Estimates only: a machine-learned model predicted what each named method would give, and no value below is a calculation or measurement. Some random noise has been added.

For Cr(110) on NiGe(210) (MnP structure) with Cl at 12.0 atoms per nm² between them (remark: not checked against measurements), we find the estimated r2SCAN relaxed separation work to be 0.2 J/m².
The estimated r2SCAN prediction for the bulk-to-interface transfer energy (dopant energy at the best interface site minus that in the semiconductor) of Te on the Si sublattice at the interface of Si(110) with an overlayer of ZrSi (remark: an idealized interface) is about -1.81 eV.
We report the estimated HSE06 defect-pair binding energy for Br occupying one O site and one Zn atom in an interstitial position on neighbouring sites in rutile SnO2 (remark: all defects neutral) as about -0.31 eV.
What does estimated HSE06 give for the neutral-state binding energy of SiGe, ordered as zinc blende (the real alloy is random) with the S-on-Ge substitution sitting right next to a single Nb atom replacing Ge? 0.83 eV.
The estimated HSE06 number for the neutral-state binding energy of the Nb interstitial adjacent to a vacancy left by a missing O atom in Al2O3 (R-3c) is 4.1 eV.
For ZnS with substitutional Bi on the S site sitting right next to a single C atom replacing Zn (remark: all defects neutral), the pairwise binding energy expected from estimated HSE06 is 3.36 eV.
The table lists the estimated r2SCAN work of separation (relaxed, with the impurity staying on whichever surface gives the lower energy) for Pt(111)/VN(001) (rock salt structure) with 9.8 atoms/nm² of Mg between film and substrate (remark: not checked against measurements) as 1.49 J/m2.
Density functional theory with estimated HSE06 puts the neutral-state binding energy for a complex of an empty Ga lattice site and a single Bi atom replacing Ga at nearest-neighbour separation in β-Ga2O3 at 5.2 eV.
Entry for a complex of Sr on a host lattice site and an empty Ge lattice site at nearest-neighbour separation in germanium: estimated HSE06 neutral binding energy (referenced to the two isolated neutral defects, positive if pairing is favoured) = about 2.60 eV.
The short answer is that the estimated r2SCAN work of separation (relaxed separated slabs minus the joined interface, per unit area, with the impurity on its preferred side) for the Pd(001)-on-TiO2(110) (rutile structure) interface carrying H at a coverage of 0.14 ML (remark: not checked against measurements) is about 0.8 J/m².
If you need the relaxed adhesion energy (work per area to split the interface, minimized over which surface keeps the impurity) for Pd(111) on ZrO2(111) (baddeleyite structure) with B at a dose of 1.3e15 cm^-2 where the two meet (remark: not checked against measurements), estimated r2SCAN gives 1.22 J/m².
For substitutional Ru on the Be site as a nearest neighbour of an extra C atom between lattice sites in BeO (P63mc), estimated HSE06 gives the neutral complex binding energy as about 6.1 eV.
Our estimated r2SCAN estimate of the segregation energy (energy change on moving the dopant from inside the semiconductor to its most stable interface site) for a single S interstitial at the Ge(110) face beneath a layer of ScSi (CrB type) (remark: an idealized interface) is -3.21 eV.
At the estimated HSE06 level, the pair binding strength (energy by which the neutral pair lies below its separate neutral constituents) for a substitutional Au atom and Pd at an interstitial site on neighbouring sites in silicon is 1.3 eV.
For the relaxed work of separation for a film of TiN(001) on CoSi(110) (FeSi structure) with 1.8 atoms/nm² of Mg at the interface (remark: this method has passed no lab check, and failed one on pairs that react), the estimated r2SCAN+rVV10 value is about 1.2 J/m2.
The estimated r2SCAN value of the interfacial segregation energy for the PtGa2 (fluorite type)/Si(111) interface with Te occupying one Si site (remark: an idealized interface) is -1.9 eV.
In the estimated HSE06 description of an extra Li atom between lattice sites paired with Bi on the C sublattice at nearest-neighbour distance in 4H-SiC, the pair binding energy (energy of the isolated neutral defects minus that of the neutral pair) is -0.03 eV.
